| crystal | symmetry | method | mean sound speed [km/s] |
|---|---|---|---|
| NiGe₄ | P4/mmm | ML-r2SCAN | 2.7 |
| LaMgGa3 | I-4m2 | ML-r2SCAN | 2.8 |
| Ce₃Os | Pnma | ML-r2SCAN | 1.6 |
| TiV₄Al₅ | P4/mmm | ML-r2SCAN | 4.6 |
| V₂NiIn | Amm2 | ML-r2SCAN | 3.0 |
| NaCa₂Hf₄Si₅Ge₂ | P4/mmm | ML-r2SCAN | 3.1 |
| Mo₂W₇ | P3̄m1 | ML-r2SCAN | 3.3 |
| Hf2PdIr | Amm2 | ML-r2SCAN | 2.0 |
| Ce(BH₄)₃ | Fm3̄c | ML-r2SCAN | 2.8 |
| BaYGe₂ | Amm2 | ML-r2SCAN | 2.7 |
| HfRhSn | P6̄2m | ML-r2SCAN | 2.6 |
| CsNiO₂ | C2/m | ML-r2SCAN+U | 1.9 |
| C₁₂H₁₂Co₃N₈ | P1̄ | ML-r2SCAN+rVV10 | 2.8 |
| BaIn₃Pt | Pm3̄m | ML-r2SCAN | 2.1 |
| La2Pd6As | R-3m | ML-r2SCAN | 2.0 |
| Ca₂Fe₂CAs₂ | C2/m | ML-r2SCAN | 3.3 |